ML estimates for known or invented materials (not simulated directly):

With ML-r2SCAN, we obtain for Mg2PtGe (P2/c) a predicted VBM–CBM gap of 0.00 eV.
Calculations on YNiTe2NO10 (P21) (at 300 K) with ML-r2SCAN yield an isotopically pure lattice thermal conductivity of 1.88 W/(m·K).
Calculations on Sc3MgCo4 (Pmmm) with ML-r2SCAN yield a G of 61 GPa.
With ML-r2SCAN, we obtain for TaAuRh6 (P4/mmm) a G of 121 GPa.